Estimated by a model fitted to DFT

I41md NbP(101) on Cmce CoGe2(110); ML-predicted r2SCAN+rVV10; work of separation: 3.1 J/m²
cubic DyH₂(110) covered by cubic ZrB₁₂(110); ML-predicted r2SCAN+rVV10; work of separation: 3.3 J/m²
Fm-3m Ag(110) on I-42d CuInS2(101); ML-predicted r2SCAN+rVV10 (remark: this method failed a lab check: work of separation); work of separation: 1.3 J/m²
trigonal La₂O₃(01-11) covered by hexagonal CaIn₂P₂(0001); ML-predicted r2SCAN+rVV10; work of separation: 1.3 J/m²
tetragonal FePt(101) covered by tetragonal YSi₂(103); ML-predicted r2SCAN+rVV10; work of separation: 3 J/m²
Imm2 Cu2GeTe3(010) on P42/nmc HfO2(100); ML-predicted r2SCAN+rVV10 (remark: this method failed a lab check: work of separation); work of separation: 0.5 J/m²
trigonal MgBr₂(0001) covered by hexagonal ThIr₅(10-10); ML-predicted r2SCAN+rVV10 (remark: this method failed a lab check: work of separation); work of separation: 0.5 J/m²
P63/mmc Cd(0001) on R-3m CaCN2(01-12); ML-predicted r2SCAN+rVV10 (remark: this method failed a lab check: work of separation); work of separation: 0.5 J/m²
tetragonal HfO₂(001) covered by orthorhombic SrRuO₃(100); ML-predicted r2SCAN+rVV10 (remark: this method failed a lab check: work of separation); work of separation: 1.3 J/m²
Pm-3m KTaO3(110) on Fd-3m Si(100); ML-predicted r2SCAN+rVV10; work of separation: 2 J/m²
orthorhombic PdP₂O₆(010) covered by cubic Ti₃AlN(100); ML-predicted r2SCAN+rVV10 (remark: this method failed a lab check: work of separation); work of separation: 1.6 J/m²
cubic CdTe(110) covered by cubic RuTe₂(110); ML-predicted r2SCAN+rVV10; work of separation: 0.8 J/m²